These calculated values have been blurred a little, so none is exact

{"compound": "monoclinic HfO2", "system": "silicon at a hafnium site next to a tantalum atom occupying a hafnium site", "method": "approximate HSE06", "thermodynamic +1/0 level above the valence band [eV]": 4.67}